Estimates for ideal, clean interfaces

| formula | functional | remark | work of separation [J/m²] |
|---|---|---|---|
| Fm-3m Rb2Te(111) on R-3m MgAl2Se4(0001) | estimated r2SCAN+rVV10 | - | 0.16 |
| hafnium(0001)/B-terminated aluminium diboride-structured vanadium diboride (0001) | estimated r2SCAN+rVV10 | this method has passed no lab check, and failed one on pairs that react | 7.3 |